Neural-network predictions for materials that may not exist:

1. RbTi$_{2}$PTe$_{10}$ (Pc, no. 7): ML-HSEsol ion-clamped dielectric constant 11.2
2. Na7O2(PO4) (Pna21), (210) surface: an ML model of the study of adsorption in HSE06 (starting from r²SCAN's structures) DFT-HSE06 adsorption energy of atomic hydrogen -0.54 eV
3. F-43m GaN(100) on Pnma TlAgTe(001): ML-r²SCAN+rVV10 with HSE06 band edges hole barrier from the film into the substrate -1.54 eV
4. Mg$_{12}$Ni$_{5}$Ti$_{2}$O$_{21}$ (C2, no. 5), (13$\bar{5}$) surface plane: ML-r2SCAN surface energy γ 1.17 J m-2
5. amorphous In$_{16}$Si$_{17}$Te$_{50}$Se$_{17}$: ML-r²SCAN+rVV10 (remark: a learned potential made the glass) dens. 4.86 g/cm3
6. Ta$_{5}$Sn$_{3}$C (P6$_{3}$/mcm, no. 193), (11$\bar{2}$0) surface plane: ML-RPBE ΔE_CO* (RPBE) -1.84 eV
7. amorphous Sn63N37 oxide: ML-r²SCAN+rVV10 (remark: a learned potential made the glass) dens. 5.46 g/cm3
8. amorphous (La$_{2}$O$_{3}$)$_{0.6}$(Al$_{2}$O$_{3}$)$_{0.35}$(Sc$_{2}$O$_{3}$)$_{0.05}$: an ML model of a learned potential dens. 5.13 g/cm3